Estimates from a network trained on simulations for real and hypothetical materials:

According to an ML model of a dielectric-dependent hybrid + spin-orbit coupling, the La0.5Bi0.5LuO3/SrZrO3 heterojunction (substrate: SrZrO3(001)) (remark: this method failed a lab check) has a conduction band offset of SrZrO3 with respect to La0.5Bi0.5LuO3 of 0.78 eV.
According to ML-r2SCAN with HSE06 band edges, a magnesium dopant on an yttrium site (MgY) in rhombohedral Y3ScO6 (yttrium scandium oxide) (R-3) (remark: further charges may be stable) has a (-/0) CTL above the VBM of 1.23 eV.
At the ML-HSE06 + spin-orbit coupling level, the GaPSb (Sb fraction 0.1875)/GaAsP (P fraction 0.1875) heterojunction (substrate: GaP(001)) (remark: this method failed a lab check) shows a valence band offset of GaP0.8125Sb0.1875 with respect to GaAs0.8125P0.1875 of 0.02 eV.
According to ML-r2SCAN, largely disordered Tl3Zr on an amorphous HfO2 substrate (remark: a learned potential made the glass) has an unrelaxed work of adhesion of 1.44 J/m2.
According to ML-r2SCAN, quasi-harmonic to first order, rhombohedral Zn-Ga-Al compound Zn2Ga4Al (R-3m) has a mean linear thermal expansion coefficient at 300 K from r2SCAN of 23.5 ×10⁻⁶ K⁻¹.
According to ML-r2SCAN, orthorhombic B1 Ga1 O4 Sr1 (Pccn) has a heat of formation of -2.66 eV/atom.
According to ML-r2SCAN, monoclinic As1 F1 Nb2 O7 (P21) has an elastic shear modulus of 52 GPa.
At the ML-r2SCAN level, La5YGe4 (P21/c) shows a heat of formation of -0.88 eV/atom.